Crystal	Space group	Functional	Static dielectric constant
Cs2PbS3	P-1	ML-r²SCAN	9
As2FKO17Ti4W	P2_1/c	ML-r²SCAN	16
B3La2Li3O9	Amm2	ML-r²SCAN	13
Cs3F8KRb4	R-3m	ML-r2SCAN and HSE06	8
Ag2Sb2O7	C2/m	ML-r2SCAN and HSE06	11
O3TcV	R32	ML-r²SCAN	24
Sr3As4	Fdd2	ML-r²SCAN	16
BaCeN2	R-3m	ML-r²SCAN	96